Surrogate-model predictions

Task: estimate the estimated r2SCAN+rVV10 result for hexagonal Zr(10-11)/NiAs-type RhTe(10-11).
Answer: interface separation energy 3.98 J/m^2

Q: What does estimated r2SCAN+rVV10 give for face-centered cubic Au(111)/cubic ScNiBi(110) (remark: this method failed a lab check: work of separation)?
A: The interface separation energy is 2.04 J/m^2.

Q: What does estimated r2SCAN+rVV10 give for cubic LaMg₂(111)/cubic ScPt₃(111)?
A: The interface separation energy is 3.16 J/m^2.

Q: What does estimated r2SCAN+rVV10 give for tetragonal BaNb₇O₉(001)/hexagonal Ru(10-10)?
A: The interface separation energy is 2.52 J/m^2.

Q: What does estimated r2SCAN+rVV10 give for tetragonal AgInSe₂(103)/NaCl-type LiI(110)?
A: The interface separation energy is 0.37 J/m^2.

Task: estimate the estimated r2SCAN+rVV10 result for body-centered cubic K(111)/orthorhombic BaPdS₂(010) (remark: this method failed a lab check: work of separation).
Answer: interface separation energy 0.7 J/m^2

Task: estimate the estimated r2SCAN+rVV10 result for Pm-3m FeRh(110) on P42/mnm NiF2(110) (remark: this method failed a lab check: work of separation).
Answer: interface separation energy 0.94 J/m^2

Q: What does estimated r2SCAN+rVV10 give for Fm-3m Ni(111) on Fddd RuGa2(001) (remark: this method failed a lab check: work of separation)?
A: The interface separation energy is 3.96 J/m^2.